Neural-network predictions (not calculations)

With ML-r2SCAN meta-GGA, we obtain for amorphous W64B28P8 (remark: a learned potential made the glass; the modulus is about 15% above a fully relaxed glass's) a Young's modulus of 272 GPa. With ML-r²SCAN+rVV10, we obtain for TlPb4BiSe6 (I41/amd) (temperature: 300) a directionally averaged lattice thermal conductivity κ$_{l}$ at 300 K for a monoisotopic composition (Peierls–Boltzmann equation, r2SCAN) of 0.90 W/m-K. Calculations on sodium titanium antimonide (Na$_{8}$TiSb$_{4}$) (Fd-3m) with ML-HSE06+D3 yield an ε$_{s}$ of 10.4. With an ML model of a dielectric-dependent hybrid+SOC, we obtain for a KTa$_{0.25}$Sb$_{0.75}$O$_{3}$/KTaO$_{3}$ heterostructure, pseudomorphic on SrSnO$_{3}$(001) (remark: this method failed a lab check) a valence band offset (KTa$_{0.25}$Sb$_{0.75}$O$_{3}$ relative to KTaO$_{3}$) of -0.22 eV.